Estimates for ideal, clean interfaces

| Compound | Functional | Remark | Work of separation [J/m^2] |
|---|---|---|---|
| trigonal Sc2C(0001) on orthorhombic Ni2Si(001) | surrogate r2SCAN+rVV10 | - | 3.7 |
| cubic Nb3Sn(100) on cubic HoHg(110) | surrogate r2SCAN+rVV10 | - | 2.8 |
| cubic Ti3AlC(100) on hexagonal Ti2InN(0001) | surrogate r2SCAN+rVV10 | - | 4.1 |
| cubic NiMnSb(110) on tetragonal AgLaOS(102) | surrogate r2SCAN+rVV10 | this method failed a lab check: work of separation | 1.5 |
| cubic Al(100) on cubic TiIr3(100) | surrogate r2SCAN+rVV10 | - | 6.4 |
| Pnma Ni3B(010) on Fm-3m NiSi2(111) | surrogate r2SCAN+rVV10 | - | 4.5 |
| orthorhombic NiGe(101) on hexagonal BaAgP(0001) | surrogate r2SCAN+rVV10 | this method failed a lab check: work of separation | 1 |
| Pa-3 CuS2(100) on Pm-3m LuMg(100) | surrogate r2SCAN+rVV10 | - | 5.6 |
| cubic PdAs2(110) on cubic ZnGa2O4(110) | surrogate r2SCAN+rVV10 | this method failed a lab check: work of separation | 1.2 |
| film of CoAl(110) on TaN-terminated TaN(0001) (ε-TaN structure) | surrogate r2SCAN+rVV10 | this method has passed no lab check, and failed one on pairs that react | 2.7 |
| orthorhombic Zr2Se(100) on hexagonal ThNi2(0001) | surrogate r2SCAN+rVV10 | - | 3.1 |
| Pm-3m TbZn(110) on Fm-3m Na2S(111) | surrogate r2SCAN+rVV10 | this method failed a lab check: work of separation | 0.7 |
| P63/mcm Mn5Ge3(10-10) on I41/a ZrGeO4(001) | surrogate r2SCAN+rVV10 | this method failed a lab check: work of separation | 1.1 |
| tetragonal BaHfN2(001) on cubic ZnRh2O4(100) | surrogate r2SCAN+rVV10 | - | 2.6 |
| hexagonal WC(10-10) on cubic SrZrO3(100) | surrogate r2SCAN+rVV10 | this method failed a lab check: work of separation | 1.2 |
| I41/a SrZnF4(112) on R-3m RbLuS2(0001) | surrogate r2SCAN+rVV10 | - | 0.4 |
| R32 Ni3S2(21-31) on Cmcm TaB(001) | surrogate r2SCAN+rVV10 | - | 2.7 |
| P63mc PbI2(0001) [4H polytype] on P-3m1 Mg3Sb2(0001) | surrogate r2SCAN+rVV10 | - | 0.3 |
| Fm-3m Ir(100) on P213 CoSi(100) | surrogate r2SCAN+rVV10 | - | 4.9 |
| orthorhombic BaPd(010) on tetragonal ZrH2(101) | surrogate r2SCAN+rVV10 | - | 0.8 |
| cubic NiSi2(110) on orthorhombic Ir2Si(100) | surrogate r2SCAN+rVV10 | - | 3.9 |
| R-3 Ba2BiSbO6(10-11) on I4/m CsAgO(100) | surrogate r2SCAN+rVV10 | - | 0.7 |